According to ML-r²SCAN+U and HSE06, columbite-type Nb2NiO6 has an infrared intensity sum of 12580 km/mol. At the ML-r²SCAN+U and HSE06 level, WNi2MgO6 [#146] shows an infrared intensity sum of 8804 km/mol. At the ML-r²SCAN+U and HSE06 level, Cd2TaFeO6 [C2/m] shows an infrared intensity sum of 12850 km/mol. According to ML-r²SCAN+U and HSE06, Mo3Ni12Mg3K7O28 [#13] has an infrared intensity sum of 22608 km/mol. According to ML-r²SCAN+rVV10 and r²SCAN, SrBa2TeO2 [#8] has an infrared intensity sum of 3050 km/mol. At the ML-r²SCAN level, AgRbO2 [#63] shows an infrared intensity sum of 1370 km/mol. According to ML-r²SCAN, CsSi2Ag3Hg2Se8 [#65] has an infrared intensity sum of 2668 km/mol. At the ML-r²SCAN level, Zn2Mg3Li5As5 [#160] shows an infrared intensity sum of 5716 km/mol. According to ML-r²SCAN+rVV10 and r²SCAN, CaSb2Br8 [#12] has an infrared intensity sum of 2017 km/mol. At the ML-r²SCAN+U+rVV10 and HSE06 level, VO5Se [#85] shows an infrared intensity sum of 6270 km/mol. At the ML-r²SCAN+U and PBEsol+U level, VYO3 [#74] shows an infrared intensity sum of 5016 km/mol. At the ML-r²SCAN level, PbNiScLi [#216] shows an infrared intensity sum of 1491 km/mol. At the ML-r²SCAN level, MgPbRb2F6 [#225] shows an infrared intensity sum of 2557 km/mol. At the ML-r²SCAN level, La2Ca2As4O15 [#147] shows an infrared intensity sum of 15086 km/mol. According to ML-r²SCAN, Sn3Zn2Ca3O11 [#166] has an infrared intensity sum of 12021 km/mol. According to ML-r²SCAN, Ga2BaAs2O7 [#155] has an infrared intensity sum of 6250 km/mol.